| Compound | Space group | Case | Theory | Remark | Result |
|---|---|---|---|---|---|
| YCr2AsO8 | Cm | (210) surface | ML-r²SCAN+U | - | E_vac − E_VBM 6.15 eV |
| Ti2Pt2C | R-3m | - | ML-HSE06 | - | predicted band gap E_g 0.00 eV |
| Pd3OS2 | P4_2/mmc | - | ML-r²SCAN+rVV10 | - | formation energy -0.49 eV/atom |
| interface of GaAs0.375P0.25Sb0.375 with GaAs on GaAs(001) | - | - | ML-HSE06 with spin–orbit coupling | this method failed a lab check | conduction band discontinuity ΔE_c (positive if higher in GaAs) -0.23 eV |